Predictions of a model fitted to DFT (not simulated directly)

Au4CaNiZn2 (space group #166) / ML-r2SCAN / volume-normalized absorption cross section of a small nanosphere in water (400–700 nm) 17.6 μm²/μm³
NiV2 (space group #69) / ML-r2SCAN / volume-normalized absorption cross section of a small nanosphere in water (400–700 nm) 10.6 μm²/μm³
La8Ge4Sb2Rh5 (space group I-4) / ML-r2SCAN / volume-normalized absorption cross section of a small nanosphere in water (400–700 nm) 13.9 μm²/μm³
GaGeSrZn2 (space group #119) / ML-r2SCAN / volume-normalized absorption cross section of a small nanosphere in water (400–700 nm) 13.3 μm²/μm³
BaBiPd10 (space group #47) / ML-r2SCAN / volume-normalized absorption cross section of a small nanosphere in water (400–700 nm) 16.8 μm²/μm³
Y5In4 (space group P4/mcc) / ML-r2SCAN / volume-normalized absorption cross section of a small nanosphere in water (400–700 nm) 21.3 μm²/μm³
Ir2Mg4Y (space group #65) / ML-r2SCAN / volume-normalized absorption cross section of a small nanosphere in water (400–700 nm) 19.2 μm²/μm³
Fe4Ga2Ir3Ru3Sc8Sn4 (space group #31) / ML-r2SCAN / volume-normalized absorption cross section of a small nanosphere in water (400–700 nm) 12.5 μm²/μm³
CoPtZnAl (space group P4mm) / ML-r2SCAN / volume-normalized absorption cross section of a small nanosphere in water (400–700 nm) 20.4 μm²/μm³
B9Mo2P13 (space group #129) / ML-r2SCAN / volume-normalized absorption cross section of a small nanosphere in water (400–700 nm) 8.50 μm²/μm³
Sb3Te4 (space group #166) / ML-r²SCAN+rVV10 / volume-normalized absorption cross section of a small nanosphere in water (400–700 nm) 6.91 μm²/μm³
Zr3Rh2PdAl3 (space group P-62m) / ML-r2SCAN / volume-normalized absorption cross section of a small nanosphere in water (400–700 nm) 12.8 μm²/μm³
Cr3Pd2V (space group #166) / ML-r2SCAN / volume-normalized absorption cross section of a small nanosphere in water (400–700 nm) 11.0 μm²/μm³
Ag3Ca4Mg (space group #123) / ML-r2SCAN / volume-normalized absorption cross section of a small nanosphere in water (400–700 nm) 45.1 μm²/μm³
Zr6IrPt (space group I4/mmm) / ML-r2SCAN / volume-normalized absorption cross section of a small nanosphere in water (400–700 nm) 15.6 μm²/μm³
CuGaZr4 (space group #124) / ML-r2SCAN / volume-normalized absorption cross section of a small nanosphere in water (400–700 nm) 17.2 μm²/μm³
CuGa4Mg4 (space group #26) / ML-r2SCAN / volume-normalized absorption cross section of a small nanosphere in water (400–700 nm) 7.93 μm²/μm³
P3Ta (space group #166) / ML-r2SCAN / volume-normalized absorption cross section of a small nanosphere in water (400–700 nm) 10.0 μm²/μm³
Al5CuPt6 (space group #71) / ML-r2SCAN / volume-normalized absorption cross section of a small nanosphere in water (400–700 nm) 20.8 μm²/μm³
Ta6C2N (space group R3m) / ML-r2SCAN / volume-normalized absorption cross section of a small nanosphere in water (400–700 nm) 12.4 μm²/μm³
ScPtMg2 (space group R-3c) / ML-r2SCAN / volume-normalized absorption cross section of a small nanosphere in water (400–700 nm) 21.8 μm²/μm³
Nb2PdTe (space group #123) / ML-r2SCAN / volume-normalized absorption cross section of a small nanosphere in water (400–700 nm) 14.4 μm²/μm³
Ge4NbPt4Zr2 (space group #191) / ML-r2SCAN / volume-normalized absorption cross section of a small nanosphere in water (400–700 nm) 10.4 μm²/μm³
O4Pd2Te (space group #88) / ML-r2SCAN / volume-normalized absorption cross section of a small nanosphere in water (400–700 nm) 13.2 μm²/μm³